formula	symmetry	system	functional	result
Y3CoAg	#2	(100)-oriented surface	ML-RPBE	adsorption energy of atomic carbon at the GGA-RPBE level 1.6 eV
Mg6Zr3Sn4Rh3Pb2	P-6m2	(20-23) surface	an ML model of the study of adsorption in HSE06+D4 (starting from r2SCAN's structures)	energy change on oxygen adsorption using the HSE06 hybrid functional with Grimme's D4 dispersion -1.9 eV
Ba5Ta2O10	#5	(100)-oriented surface	ML-DFT-r2SCAN	DFT-r2SCAN adsorption energy of atomic hydrogen 0.2 eV
Mg6Pd5	#139	(001)-oriented surface	ML-RPBE	adsorption energy of atomic hydrogen at the GGA-RPBE level -0.1 eV